Machine-learning estimates, not calculations

- SiC (P63mc), O migration by the vacancy mechanism, 4H, on Si's site, paired with a vacancy of Si, charge -2: ML-r2SCAN migration barrier 4.99 eV
- Al2O3 (C2/m), Mn migration by the interstitial mechanism, θ-phase, charge +3: ML-estimated r2SCAN migration barrier 0.95 eV
- CdTe (F-43m), Sn migration by the vacancy mechanism, zinc-blende, on Cd's site, paired with a vacancy of Cd, charge 0: ML-HSE06 migration barrier 1.51 eV